Calculated results with some random noise added

monoclinic hafnium oxide [P21/c, No. 14], nitrogen-on-oxygen substitution complexed with a nitrogen-on-oxygen substitution / approximate HSE06 / (+3/+4) CTL above the VBM 1.56 eV